Estimated by a model fitted to DFT

beta-Si3N4, S_N-B_Si pair / surrogate hybrid DFT (HSE06) / pairing energy (Fermi energy at mid-gap, energy cost of separating the pair): 1.85 eV
CuAu-I ordered InGaAs2 (P-4m2), Na on Ga's site next to interstitial C, an ordered alloy / surrogate hybrid DFT (HSE06) / pairing energy (Na_Ga′′ + C_i^•• -> (Na_Ga–C_i)^×, energy cost of separating the pair): 1.76 eV
cubic CeO2, V_O-K_Ce pair / ML-predicted hybrid DFT (HSE06) / pairing energy (K_Ce′ + V_O^•• -> (K_Ce–V_O)^•, energy cost of separating the pair): 0.98 eV
zinc-blende InP (F-43m), F on P's site next to Ge on In's site / ML-estimated hybrid DFT (HSE06) / pairing energy (F_P^× + Ge_In^• -> (F_P–Ge_In)^•, energy cost of separating the pair): 0.77 eV
zinc-blende GaP (F-43m), N_P-In_Ga pair / ML-estimated hybrid DFT (HSE06) / pairing energy (neutral defects, energy cost of separating the pair): 0.25 eV
monoclinic HfO2 (P21/c), Se on O's site next to W on Hf's site / surrogate hybrid DFT (HSE06) / pairing energy (Se_O^× + W_Hf′ -> (Se_O–W_Hf)′, energy cost of separating the pair): 1.03 eV
wurtzite GaN (P63mc), F_i-As_N pair / ML-predicted hybrid DFT (HSE06) / pairing energy (neutral defects, energy cost of separating the pair): 0.71 eV
sapphire (Al2O3), Na_i-Y_Al pair / ML-hybrid DFT (HSE06) / pairing energy (Fermi energy at the valence band edge, energy cost of separating the pair): -0.26 eV
2H-AlN, Nb_Al-Cl_N pair / surrogate hybrid DFT (HSE06) / pairing energy (neutral defects, energy cost of separating the pair): 2.03 eV
cubic GaAs, H_i-C_As pair / ML-predicted hybrid DFT (HSE06) / pairing energy (Fermi energy at the valence band edge, energy cost of separating the pair): 1.36 eV
bixbyite In2O3 (Ia-3), C on O's site next to interstitial N / estimated hybrid DFT (HSE06) / pairing energy (Fermi energy at mid-gap, energy cost of separating the pair): 2.01 eV
diamond-cubic Ge (Fd-3m), Te on Ge's site next to Zn on Ge's site / ML-hybrid DFT (HSE06) / pairing energy (Fermi energy at the valence band edge, energy cost of separating the pair): 1.45 eV
diamond (C), Sb_C-Cl_C pair / estimated hybrid DFT (HSE06) / pairing energy (Cl_C′ + Sb_C^• -> (Cl_C–Sb_C)^×, energy cost of separating the pair): 3.17 eV
zinc-blende AlAs (F-43m), O_i-F_i pair / ML-predicted hybrid DFT (HSE06) / pairing energy (Fermi energy at mid-gap, energy cost of separating the pair): 0.38 eV
β-Ga2O3 (C2/m), Si_Ga-Br_O pair / surrogate hybrid DFT (HSE06) / pairing energy (neutral defects, energy cost of separating the pair): -0.95 eV
anatase (TiO2), O_i-Cu_Ti pair / ML-hybrid DFT (HSE06) / pairing energy (Cu_Ti′ + O_i^•• -> (Cu_Ti–O_i)^•, energy cost of separating the pair): 1.12 eV
zinc-blende ZnSe, Ti_Zn-Hf_Zn pair / ML-predicted hybrid DFT (HSE06) / pairing energy (Fermi energy at the conduction band edge, energy cost of separating the pair): -0.03 eV
hexagonal GeO2, N_i-H_i pair / surrogate hybrid DFT (HSE06) / pairing energy (neutral defects, energy cost of separating the pair): 4.37 eV
MgO (Fm-3m), Zn_Mg-Fe_Mg pair / ML-predicted hybrid DFT (HSE06) / pairing energy (Fe_Mg′ + Zn_Mg^× -> (Fe_Mg–Zn_Mg)′, energy cost of separating the pair): 0.21 eV
ZrHfO4 (Pc), Cu_i-Lu_Zr pair, ordered mixed crystal / surrogate hybrid DFT (HSE06) / pairing energy (Lu_Zr′ + Cu_i^•• -> (Lu_Zr–Cu_i)^•, energy cost of separating the pair): 0.45 eV
4H-SiC (P63mc), C_i-W_C pair / ML-hybrid DFT (HSE06) / pairing energy (Fermi energy at the valence band edge, energy cost of separating the pair): -1.44 eV
tetragonal rutile SnO2, N_O-Cl_O pair / estimated hybrid DFT (HSE06) / pairing energy (Cl_O^• + N_O^• -> (Cl_O–N_O)^••, energy cost of separating the pair): 0.31 eV
ZnGaInO4 (P2/m), Sr_Zn-Sn_In pair, ordered mixed crystal / surrogate hybrid DFT (HSE06) / pairing energy (Fermi energy at the conduction band edge, energy cost of separating the pair): 0.04 eV
2H-WS2, Ta_W-As_W pair / surrogate hybrid DFT (HSE06) / pairing energy (Fermi energy at mid-gap, energy cost of separating the pair): -0.51 eV